Estimated by a model fitted to DFT

When N on C's site next to interstitial Mn in 4H-SiC [P63mc] is calculated with ML-estimated HSE06, the association energy (p-type limit, E_F = E_v, positive if bound) is -1.15 eV.
We ran ML-estimated HSE06 on Cl on O's site next to interstitial Mn in wurtzite ZnO [P63mc] and found that its association energy ((Cl(O)–Mnᵢ)• formed from Cl(O)• + Mnᵢ×, positive if bound) is -0.12 eV.
We ran estimated HSE06 on the (Re(Al)–Nᵢ) defect complex in theta-Al₂O₃ (remark: shallow levels aren't counted) and found that its (+2/+1) defect level above the top of the valence band is 1 eV.
We ran ML-estimated HSE06 on the (Ni(Si)–Naᵢ) defect complex in Si and found that its association energy (n-type limit, E_F = E_c, positive if bound) is 0.76 eV.
When Cu on Ti's site next to Ta on Ti's site in anatase TiO2 [I41/amd] is calculated with ML-HSE06 (remark: shallow levels aren't counted), the (+2/+1) defect level below the bottom of the conduction band is 3.08 eV.
We ran ML-estimated HSE06 on the (Ba(C)–Hᵢ) defect complex in cubic diamond (C) (remark: shallow levels aren't counted) and found that its (0/−1) defect level above the top of the valence band is 2.28 eV.
We ran estimated HSE06 on the (Crᵢ–Crᵢ) defect complex in beta-Ga₂O₃ [C2/m] and found that its association energy ((Crᵢ–Crᵢ)•••• formed from Crᵢ•• + Crᵢ••, positive if bound) is -0.82 eV.
We ran ML-HSE06 on the (Mg(Si)–v(Si)) defect complex in α-quartz SiO₂ [P3₂21] (remark: shallow levels aren't counted) and found that its (−2/−4) defect level above the top of the valence band is 5.88 eV.
We ran ML-HSE06 on the (I(O)–Y(Ge)) defect complex in rutile GeO₂ and found that its association energy (E_F = E_v + E_g/2, positive if bound) is 0.76 eV.
When Cl on As's site next to a vacancy of As in zinc-blende GaAs [F-43m] is calculated with ML-HSE06 (remark: shallow levels aren't counted), the (+1/0) defect level above the top of the valence band is 1.14 eV.
We ran estimated HSE06 on Al on Si's site next to Sc on Si's site in beta-Si3N4 [P63/m] and found that its association energy ((Al(Si)–Sc(Si))• formed from Al(Si)× + Sc(Si)•, positive if bound) is 0.4 eV.
We ran surrogate HSE06 on S on O's site next to Zr on Y's site in cubic Y2O3 [Ia-3] and found that its association energy (neutral pair from neutral constituents, positive if bound) is 0.57 eV.
We ran estimated HSE06 on Siᵢ diffusion in Ge (neutral charge state) and found that its migration barrier is 0.55 eV.
We ran ML-estimated HSE06 on interstitial Cr next to interstitial H in monoclinic ZrO2 [P21/c] and found that its association energy ((Crᵢ–Hᵢ)′′ formed from Crᵢ′ + Hᵢ′, positive if bound) is 0.14 eV.
When Fe on Si's site next to Lu on Hf's site in HfSiO4 [I41/amd] is calculated with ML-estimated HSE06, the association energy ((Fe(Si)–Lu(Hf))′′ formed from Fe(Si)′ + Lu(Hf)′, positive if bound) is -0.26 eV.
We ran ML-predicted HSE06 on the (Mg(Ga)–Y(Ga)) defect complex in GaN and found that its association energy (p-type limit, E_F = E_v, positive if bound) is 0.08 eV.
When the (P(Al)–v(La)) defect complex in rhombohedral perovskite LaAlO₃ is calculated with surrogate HSE06, the association energy ((P(Al)–v(La))′′′ formed from P(Al)× + v(La)′′′, positive if bound) is 0.32 eV.
When the (Mn(Zr)–Sc(Hf)) defect complex in ordered Hf₀.₅Zr₀.₅O₂ [Pc] (ordered mixed crystal) is calculated with ML-predicted HSE06 (remark: shallow levels aren't counted), the (0/−1) defect level below the bottom of the conduction band is 4.3 eV.
We ran surrogate HSE06 on Cd on Be's site next to Fe on Be's site in wurtzite BeO [P63mc] (remark: shallow levels aren't counted) and found that its (0/−1) defect level below the bottom of the conduction band is 2.19 eV.
When Re migration by the interstitial mechanism in InGaAs2 [P-4m2] (ordered zinc-blende, charge +1) is calculated with ML-predicted r2SCAN, the migration barrier is 0.87 eV.
We ran ML-HSE06 on the (N(O)–v(Hf)) defect complex in baddeleyite-type HfO₂ and found that its association energy ((N(O)–v(Hf))•••• formed from N(O)•••• + v(Hf)×, positive if bound) is 4.93 eV.
We ran ML-predicted HSE06 on the (Ga(Sn)–Ge(Sn)) defect complex in rutile SnO₂ and found that its association energy ((Ga(Sn)–Ge(Sn))′ formed from Ga(Sn)′ + Ge(Sn)×, positive if bound) is 0 eV.
We ran estimated HSE06 on the (P(Te)–Y(Cd)) defect complex in CdTe and found that its association energy ((P(Te)–Y(Cd))× formed from P(Te)′ + Y(Cd)•, positive if bound) is 0.57 eV.
We ran estimated HSE06 on Pᵢ diffusion in AlN (3+ charge state) and found that its migration barrier is 1.84 eV.